Estimated by a model fitted to DFT

## wurtzite gallium nitride in P6₃mc, hexagonal, Y_Ga–In_Ga complex
surrogate DFT-HSE06 results
binding energy (positive if they attract) (Fermi level at mid-gap): -0.05 eV

## β-gallium oxide in C2/m, monoclinic, Ga_O–Al_Ga complex
ML-DFT-HSE06 results
binding energy (positive if they attract) (Al_Ga(0) + Ga_O(0) → Al_Ga–Ga_O(0)): -0.07 eV

## 4H-silicon carbide, Sc_Si–Cl_Si complex
ML-DFT-HSE06 results
binding energy (positive if they attract) (Fermi level at mid-gap): 1.03 eV

## IGZO (InGaZnO₄) in P2/m, monoclinic, Li_In–Ca_In complex, an ordered alloy
ML-estimated DFT-HSE06 results
binding energy (positive if they attract) (between neutral defects): 0.95 eV